Approximate values from a learned model:

crystal & theory & remark & result \\
\hline
tetragonal XeIF7(001) on trigonal SiO2(01-11) & ML-r2SCAN+rVV10 & this method failed a lab check & ideal work of separation (W_sep) 0.66 J/m² \\
In0.625Al0.3125Ga0.0625As–Ga0.3125Al0.6875As heterointerface (substrate: GaAs(001)) & ML-HSE06 + spin-orbit coupling & this method failed a lab check & VBO (In0.625Al0.3125Ga0.0625As relative to Al0.6875Ga0.3125As) 0.43 eV \\